Surrogate-model predictions

Q: What does estimated HSE06 hybrid DFT give for Be on Hf's site next to Sn on Hf's site in monoclinic HfO2 (P21/c) (remark: shallow levels aren't counted)?
A: The donor level (+/0) above E_v is 0.73 eV.